crystal	space group	theory	resistivity times mean free path [×10⁻¹⁶ Ω m²]
Al$_4$Au$_6$Sr	P$\bar{6}$m2, hexagonal	ML-r2SCAN	14.3
Nb3RuIn	Fmmm	ML-r2SCAN	14.2
MoScSi$_4$	P2, monoclinic	ML-r2SCAN	27.7
Ag$_2$Ni$_2$O$_8$PbZn	Pmmm, orthorhombic	ML-r²SCAN+U+rVV10	37.1
C$_5$In$_2$MoNb$_3$Sc$_3$	P3m1, trigonal	ML-r2SCAN	30.6
Hf16Ir3RhAu12	I4mm	ML-r2SCAN	20.4
Au$_2$OPb$_5$Pd	Cmc2$_1$, orthorhombic	ML-r2SCAN	28.4
CaCu$_4$Y	F$\bar{4}$3m, cubic	ML-r2SCAN	11.5
LuFe6Ru6	P6/mmm	ML-r2SCAN	14.9
Pd$_8$SiTe$_2$	C2/m, monoclinic	ML-r2SCAN	20.0
Ag$_9$Ba$_2$Co$_9$Mg$_2$Zr$_2$	P6$_3$/mmc, hexagonal	ML-r2SCAN	25.5
La$_2$Mn	Pnma, orthorhombic	ML-r2SCAN	29.5
AuBa$_6$Ru$_2$	P$\bar{3}$1m, trigonal	ML-r2SCAN	38.6
Al$_3$GeY$_2$	Cm, monoclinic	ML-r2SCAN	19.6
Al$_{10}$Hf$_4$Pt$_9$Sr$_2$	Pmm2, orthorhombic	ML-r2SCAN	22.5
Sc$_8$Si	I4/mmm, tetragonal	ML-r2SCAN	26.3